Surrogate-model predictions

LaCuOSe(100) (P4/nmm) covered by Ge(110) (Fd-3m) by ML-r2SCAN+rVV10 → interface separation energy 0.98 J m⁻²
CaWO4(101) (I41/a) covered by Ru4Si3(001) (Pnma) by ML-r2SCAN+rVV10 (remark: this method failed a lab check: work of separation) → interface separation energy 0.9 J m⁻²
RbHoO2(0001) (R-3m) covered by CaSO4(001) (Cmcm) by ML-r2SCAN+rVV10 → interface separation energy 0.24 J m⁻²
P6/mmm TaB2(10-11) on Fd-3m LaRu2(110) by ML-r2SCAN+rVV10 → interface separation energy 3.84 J m⁻²